Machine-learning estimates, not calculations

formula; method; remark; W_sep [J m-2]
delafossite CuCrO2(1-102) with a tetragonal Ba2SnO4(001) overlayer; ML-predicted r2SCAN+rVV10; -; 0.93
antifluorite Ir2P(111) with a tetragonal Ti5Se4(100) overlayer; ML-predicted r2SCAN+rVV10; -; 1.72
R-3m Bi(0001) on P63/mmc NiSb(0001); ML-predicted r2SCAN+rVV10; -; 1.39
P3121 BaZnO2(0001) on P63/mmc InSe(0001); ML-predicted r2SCAN+rVV10; -; 0.33
hcp Lu(0001) with a C15 YRh2(111) overlayer; ML-predicted r2SCAN+rVV10; -; 3.41
tetragonal BaSrTi2O6(100) [perovskite (110)] with a cubic Fe(110) overlayer; ML-predicted r2SCAN+rVV10; this method failed a lab check: work of separation; 1.59
interface between Rh(111) and WSi2(110); ML-predicted r2SCAN+rVV10; this method has passed no lab check, and failed one on pairs that react; 4.92
orthorhombic SrGd2O4(001) with a rhombohedral SrZrN2(10-14) overlayer; ML-predicted r2SCAN+rVV10; -; 1.15
C2/m Nb6C5(110) on Cmc21 Cs2Se3(110); ML-predicted r2SCAN+rVV10; this method failed a lab check: work of separation; 2.34
hexagonal MoTe2(0001) with an AlB2-type YSi2(10-11) overlayer; ML-predicted r2SCAN+rVV10; this method failed a lab check: work of separation; 0.42
monoclinic HfO2(10-1) with a tetragonal Ba2OTe(001) overlayer; ML-predicted r2SCAN+rVV10; -; 0.83
Fm-3m Au(100) on R32 Ni3Se2(01-12); ML-predicted r2SCAN+rVV10; -; 1.02
Fd-3m Ca2Ta2O7(110) on P-31m SrSb2O6(10-11); ML-predicted r2SCAN+rVV10; -; 0.91
P63/mmc Hf(0001) on P42/mnm IrO2(100); ML-predicted r2SCAN+rVV10; -; 6.58
tetragonal WSi2(001) with a hexagonal PtSb(10-11) overlayer; ML-predicted r2SCAN+rVV10; -; 2.86
trigonal Ge2Sb2Te5(0001) with a B2 TiRe(100) overlayer; ML-predicted r2SCAN+rVV10; this method failed a lab check: work of separation; 2.36